Surrogate-model predictions

{"formula": "film of Imma Zn₂SnO₄(010) [spinel (110)] on F-43m AlSb(110)", "xc": "surrogate r2SCAN+rVV10", "work of separation [J/m²]": 2.22}
{"formula": "film of Pm-3m TbMg(100) on P3₁21 BaZnO₂(01-12)", "xc": "surrogate r2SCAN+rVV10", "remark": "this method failed a lab check: work of separation", "work of separation [J/m²]": 2.24}